Estimates for ideal, clean interfaces

tetragonal CuAl$_2$ (211) with a tetragonal TiAl$_3$ (101) overlayer by ML-r²SCAN+rVV10 → work of interfacial separation 2.96 J/m²
zinc-blende BeTe (100) with a cubic RbF (100) overlayer by ML-r²SCAN+rVV10 → work of interfacial separation 1.04 J/m²
Pnma Co2Si(001) on Cmcm YGe(001) by ML-r²SCAN+rVV10 → work of interfacial separation 2.6 J/m²
Au(001) on Si2N2O(110) (sinoite structure) by ML-r²SCAN+rVV10 (remark: this method failed its lab check) → work of separation (WoS) 1.28 J/m²